Machine-learning estimates for known or invented materials (not simulated directly)

[ML-DFT-r2SCAN] Sr3MgPtS6 (R-3c), at 300 K: median lifetime of heat-carrying phonons = 8.3 ps
[ML-DFT-r2SCAN] Ca₄HgO₅ (C2/m), at T = 300 K: median lifetime of heat-carrying phonons = 5.8 ps
[ML-r2SCAN+U] Mg₂₁V₇GeS₂₈O₂ (Cmmm), at T = 300 K: median lifetime of heat-carrying phonons = 10.2 ps
[ML-r2SCAN+rVV10] Ba2TiAs3 (P1), at 300 K: median lifetime of heat-carrying phonons = 11.8 ps
[ML-DFT-r2SCAN] aluminate sodalite Ca₄Al₆O₁₂S, at T = 300 K: median lifetime of heat-carrying phonons = 6.2 ps
[ML-DFT-r2SCAN] ordered Mg₀.₅Zn₀.₅GeAs₂ (I-4), at T = 300 K: median lifetime of heat-carrying phonons = 72 ps
[ML-DFT-r2SCAN] Y₃Sc₃Ga₅Fe₅O₂₄ (P1), at T = 300 K: median lifetime of heat-carrying phonons = 11.6 ps
[ML-DFT-r2SCAN] AgMg₂RhO₆ (R3), at T = 300 K: median lifetime of heat-carrying phonons = 12.9 ps
[ML-DFT-r2SCAN] NaMg₂AlSe₄ (I-42m), at T = 300 K: median lifetime of heat-carrying phonons = 17.7 ps
[ML-DFT-r2SCAN] ZnSeP (I212121), at 300 K: median lifetime of heat-carrying phonons = 45 ps
[ML-r2SCAN+rVV10] ScAgGeTe₃ (P2₁/m), at T = 300 K: median lifetime of heat-carrying phonons = 7.9 ps
[ML-DFT-r2SCAN] LiBa2(CN2)I3 (Fd-3m), at 300 K: median lifetime of heat-carrying phonons = 5.1 ps
[ML-r2SCAN+U] Sr₃AlInO₆ (R-3c), at T = 300 K: median lifetime of heat-carrying phonons = 7.8 ps
[ML-r2SCAN+U] Na₃MnO₄ (Pmn2₁), at T = 300 K: median lifetime of heat-carrying phonons = 5.7 ps
[ML-r2SCAN+rVV10] AuRuF6 (P-1), at 300 K: median lifetime of heat-carrying phonons = 4.9 ps
[ML-r2SCAN+rVV10] Y3ScBi4Te8 (Cc), at 300 K: median lifetime of heat-carrying phonons = 12.6 ps
[ML-r2SCAN+rVV10] BaSr2CaS4 (P2/m), at 300 K: median lifetime of heat-carrying phonons = 17.9 ps
[ML-DFT-r2SCAN] ordered In₀.₅Ga₀.₅F₃ (R-3), at T = 300 K: median lifetime of heat-carrying phonons = 7.7 ps
[ML-DFT-r2SCAN] Y₂NiSiO₆ (I-42d), at T = 300 K: median lifetime of heat-carrying phonons = 7.9 ps
[ML-DFT-r2SCAN] Ce3SnAlO7 (P63), at 300 K: median lifetime of heat-carrying phonons = 10.2 ps
[ML-r2SCAN+rVV10] Y4Sc2S9 (C2/m), at 300 K: median lifetime of heat-carrying phonons = 13.7 ps
[ML-DFT-r2SCAN] La₂SrO₄ (P2₁), at T = 300 K: median lifetime of heat-carrying phonons = 6.8 ps
[ML-DFT-r2SCAN] GdClF₂ (Cmcm), at T = 300 K: median lifetime of heat-carrying phonons = 6.0 ps
[ML-DFT-r2SCAN] Ba₂Ge₃O₈ (P2₁), at T = 300 K: median lifetime of heat-carrying phonons = 5.4 ps
[ML-r2SCAN+U] SrFe₂Si₄O₁₂ (C2), at T = 300 K: median lifetime of heat-carrying phonons = 8.2 ps
[ML-DFT-r2SCAN] Cu₂InHoSe₃S (P1), at T = 300 K: median lifetime of heat-carrying phonons = 30.7 ps
[ML-DFT-r2SCAN] SrZn₄O₅ (P3m1), at T = 300 K: median lifetime of heat-carrying phonons = 7.4 ps
[ML-DFT-r2SCAN] Y₂HfO₅ (Pnma), at T = 300 K: median lifetime of heat-carrying phonons = 14.8 ps
[ML-DFT-r2SCAN] LaMg3InAs4 (P3m1), at 300 K: median lifetime of heat-carrying phonons = 11.4 ps
[ML-DFT-r2SCAN] CaSO₃ (P2₁/m), at T = 300 K: median lifetime of heat-carrying phonons = 1.92 ps
[ML-DFT-r2SCAN] YGaOS₂ (Pbcm), at T = 300 K: median lifetime of heat-carrying phonons = 6.6 ps
[ML-r2SCAN+U] SnWO4 (P1), at 300 K: median lifetime of heat-carrying phonons = 7.1 ps